Q: What does ML-r²SCAN with HSE06 band edges give for Ir2Si on ZnO(10-10) (remark: this method failed a lab check)?
A: The electron Schottky barrier is -0.12 eV.

Q: What does ML-r²SCAN give for a (001)-oriented surface of Ta8Ti9B24Sb6 (space group I-42m)?
A: The surface energy is 0.13 J/m².

Task: estimate the ML-r²SCAN+rVV10 result for tetragonal WSi2 (110)/spinel ZnRh2O4 (110) (remark: this method failed a lab check).
Answer: interface separation energy 3.27 J/m²

Q: What does ML-r²SCAN+rVV10 give for Ge46Se51Hf3 glass (remark: a learned potential made the glass)?
A: The modulus of elasticity is 29.3 GPa.

Task: estimate the ML-HSE result for kroehnkite Na2Cu(SO4)2·2H2O.
Answer: estimated Eg 4.35 eV

Task: estimate the ML-r²SCAN result for the a-ZrO2/Nb3Cu interface, with 2 O/nm² at the interface (remark: a learned potential made the glass).
Answer: unrelaxed Wad 3.33 J/m²

Q: What does ML-HSE06 + spin-orbit coupling give for Al0.4375Ga0.5625As/Zn0.25Cd0.1875Mg0.5625S on GaAs(001) (remark: this method failed a lab check)?
A: The ΔEc (second layer relative to the first layer) is -0.30 eV.

Task: estimate the ML-r²SCAN with HSE06 band edges result for the N-terminated diamond (111)/Mn2Ga5 interface (remark: this method failed a lab check).
Answer: electron Schottky barrier 0.81 eV